Estimated by a model fitted to DFT

[ML-HSE06] 4H-SiC in P63mc, nearest-neighbor pair of S at a Si site and Nb on the Si site (remark: shallow levels aren't counted): transition level above valence band (+3/+2) = 0.8 eV
[ML-predicted HSE06] bulk 2H-WS2, one Te atom in place of a host S atom as a nearest neighbour of interstitial S (remark: shallow levels aren't counted): transition level above valence band (0/-1) = 1.32 eV
[surrogate HSE06] Hf0.5Zr0.5O2 in hafnia's polar orthorhombic form, with Hf and Zr in alternate (001) planes, Cu on Zr's site next to interstitial Mn (remark: shallow levels aren't counted): transition level above valence band (+3/+2) = 1.23 eV
[ML-predicted HSE06] h-BN in P63/mmc, one Ni atom in an interstitial position and an extra Li atom between lattice sites on neighbouring sites (remark: shallow levels aren't counted): energy of the 0/-1 transition above the valence band top = 4.01 eV
[surrogate HSE06] rutile (TiO2), complex of a Ti_O substitution and the O vacancy (remark: shallow levels aren't counted): ε(+4/+3) − E_V = 2.7 eV
[surrogate HSE06] CuAu-I ordered InGaAs2 in P-4m2, O_As-Ta_Ga complex, an ordered alloy (remark: shallow levels aren't counted): transition level above valence band (+2/+1) = 0.06 eV
[ML-predicted HSE06] monoclinic HfO2, Ca on the Hf site paired with a P atom occupying a Hf site (remark: shallow levels aren't counted): thermodynamic -3/-5 level above the valence band = 5.52 eV
[ML-estimated HSE06] bixbyite Y2O3, As at a site normally held by O in the first coordination shell of an extra N atom between lattice sites (remark: shallow levels aren't counted): location of ε(+7/+6) above the valence band edge = 0.22 eV
[surrogate HSE06] bromellite (BeO), Ag on Be's site next to Te on O's site (remark: shallow levels aren't counted): ε(+3/+2) referenced to the valence band edge = 1.14 eV
[ML-HSE06] monoclinic ZrO2, Be on Zr's site next to P on O's site (remark: shallow levels aren't counted): transition level above valence band (+5/+3) = 1.56 eV
[surrogate HSE06] alpha-quartz SiO2 in P3221, complex of the O monovacancy and an interstitial Li atom at nearest-neighbour separation (remark: shallow levels aren't counted): ε(0/-1) referenced to the valence band edge = 6.63 eV
[ML-HSE06 hybrid DFT] tetragonal strontium titanium oxide in I4/mcm, tetragonal, nitrogen-on-oxygen substitution paired with vanadium in an interstitial position (remark: shallow levels aren't counted): (7+/6+) thermodynamic transition level above the valence band edge = 1.09 eV
[surrogate HSE06] CaF2 in Fm-3m, In_Ca-V_Ca pair (remark: shallow levels aren't counted): ε(-1/-3) above the valence band maximum = 8.47 eV
[surrogate HSE06] bixbyite In2O3, Na-on-In substitution in the first coordination shell of F at a site normally held by O (remark: shallow levels aren't counted): thermodynamic charge transition level (+2/+1) from the valence band = 0 eV
[surrogate HSE06] β-Ga2O3, complex of interstitial Ni and one Hf atom in place of a host Ga atom at nearest-neighbour separation (remark: shallow levels aren't counted): transition level above valence band (+3/+2) = 2.04 eV
[ML-predicted HSE06] w-AlN, substitutional Sc on the Al sublattice paired with an extra, interstitial Cl atom (remark: shallow levels aren't counted): transition level for +1/0 relative to the VBM = 3.03 eV